Calculated results with some random noise added

1. ZrO2, Y_Zr–V_Zr complex, q = -5, monoclinic: approximate r2SCAN (remark: The guest and the vacancy have formal charges of one sign, so they may repel, and be kept together only by the definition) migration barrier (along [0 0 1]) 2.59 eV
2. fluorite CaF2, 0 state of Pt on interstitial sites: approximate r2SCAN migration barrier (in all three dimensions) 0.52 eV
3. AlN, diffusing As interstitials with charge -1, wurtzite: approximate HSE06 rate-limiting migration barrier (in all three dimensions) 2.3 eV
4. ZnTe (F-43m), interstitially diffusing N in charge state 0, zinc-blende, unpaired electrons: 1: approximate HSE06 (remark: The search reached its limit of time before it had tried every likely hop, so a lower path is likelier than usual) long-range migration barrier (in all three dimensions) 0.52 eV